Learned estimates of DFT results for known or invented materials (not simulated directly):

formula	space group	theory	result
La₄Lu₂Ag₃Au₃Se₈S₄	P6̄m2	ML-r2SCAN + SOC	valence spin splitting 0.00 meV
Y2Ti2O5Se2	C2/m	ML-r2SCAN shifted to the HSE06 gap	efficiency of an ideal solar cell 0.5 μm thick by direct absorption 15.4 %
Fr2LiHgF6	C2/c	ML-DFT-r2SCAN	estimated band gap with spin-orbit coupling 0.27 eV
Hf₂RhIr	Fm3̄m	ML-DFT-r2SCAN	magnetisation 0.058 T